Q: What does ML-r²SCAN+rVV10 give for ordered KCa0.5Sr0.5Br3 [P2_1/c]?
A: The predicted minimum direct band gap is 5.36 eV.

Q: What does ML-r²SCAN give for Ba6PdPtAu2 [R3]?
A: The interband contribution to ε2 at 1 eV is 25.2.

Q: What does ML-r²SCAN+rVV10 give for B22H30MgO10 [P-1]?
A: The me* (DOS) is 6.7 m₀.

Task: estimate the ML-r²SCAN result for BaMnCu7Pt3Se15 [Fd-3m].
Answer: Debye temperature θD 222 K

Q: What does ML-r²SCAN+U give for BaNiP2O7 [P-1]?
A: The ratio of bulk modulus to shear modulus is 1.86.

Task: estimate the ML-r²SCAN+rVV10 result for tetragonal CdP2.
Answer: vibrational free energy at 100 K 39.6 meV atom⁻¹

Q: What does ML-HSE06 give for CS2 [I-42d]?
A: The mass per unit volume is 2.54 g/cc.

Q: What does ML-HSE06 give for MoOS [P-6m2]?
A: The predicted direct gap Eg,dir with spin-orbit coupling included is 1.47 eV.